This document contains no calculations or measurements, only machine-learned estimates of what each named method would give. Some random noise has been added.

For the work of separation (relaxed, with the impurity staying on whichever surface gives the lower energy) for W(110) on Sc2O3(110) (bixbyite structure) with 8.8 atoms/nm² of N where the two meet (remark: this method failed a lab check: a work of adhesion's change between two substrates), the estimated r2SCAN+rVV10 value is 1.60 J/m².
For W at an interstitial site where Na (bcc) meets Ge(111) (remark: an idealized interface), the segregation energy (energy change on moving the dopant from inside the semiconductor to its most stable interface site) at the estimated r2SCAN level of theory is -1.3 eV.
For the best-site segregation energy (interface minus semiconductor interior) of the C_Si substitutional defect at the junction of CoSi (FeSi type) and Si(110) (remark: an idealized interface), estimated r2SCAN yields -0.70 eV.
The table lists the estimated HSE06 neutral-state binding energy for SiGe, ordered as zinc blende (the real alloy is random) containing the Co_Ge substitutional defect and substitutional B on the Ge site as nearest neighbours as about -0.30 eV.
The value we adopt for the estimated r2SCAN+rVV10 relaxed work of separation (cost per unit area of detaching the film, with the impurity on the more favourable face) of the TiN(001)/MnP-type NiGe(210) boundary decorated with 1/4 ML of Cr (remark: this method has passed no lab check, and failed one on pairs that react) is about 2.58 J/m2.
We consider a pair of adjacent defects in SnO2 (P42/mnm) comprising a single Se atom replacing O and a single H atom replacing O, for which the estimated HSE06 pair dissociation energy (energy needed to split the neutral pair into isolated neutral defects) is 0.8 eV.
For substitutional In at the interface of IrGe (MnP type) on Ge(110) (remark: an idealized interface), we find the estimated r2SCAN best-site segregation energy to be -0.66 eV.
For the 1NN complex of an extra C atom between lattice sites with the Cu_i defect in θ-Al2O3, estimated HSE06 gives the pairing energy (isolated neutral defects minus neutral pair, positive if bound) as 2.9 eV.
This section concerns Al2O3 (C2/m) with a single N interstitial sitting right next to the P-on-O substitution, whose neutral-state binding energy in estimated HSE06 is about 3.0 eV.
For one Sn atom in place of a host Si atom next to Cr on the Si sublattice in α-quartz SiO2, the binding energy (separated minus paired, all defects neutral) expected from estimated HSE06 is 1.0 eV.
Evaluating the defect binding energy (pair and separate parts all uncharged, positive means bound) for the Ca_Ge substitutional defect and interstitial Mn on neighbouring sites in GeO2 (P42/mnm) with estimated HSE06 gives 5.21 eV.
